Learned estimates of DFT results for materials that may not exist (not simulated directly)

We ran ML-r2SCAN+rVV10 on amorphous Zn-Al-Hf-O (cation ratio Zn:Al:Hf = 81:17:2) (remark: a learned potential made the glass) and found that its density is 5.19 g/cm³.